Machine-learning estimates, not calculations

Calculations on P-3m1 Co2AlSi2(0001) on Pnma Ru2Si(010) with estimated r²SCAN+rVV10 yield an interfacial work of separation of 3.8 J/m^2. With estimated r²SCAN+rVV10, we obtain for As(0001) [R-3m] covered by Au(100) [Fm-3m] an interfacial work of separation of 1.2 J/m^2. With estimated r²SCAN+rVV10, we obtain for I4/m Ti4O5(001) on F-43m GaN(100) (remark: this method failed a lab check: work of separation) an interfacial work of separation of 4.29 J/m^2. With estimated r²SCAN+rVV10, we obtain for ZrC(100) [Fm-3m] covered by ZrAl3(101) [I4/mmm] an interfacial work of separation of 2.53 J/m^2.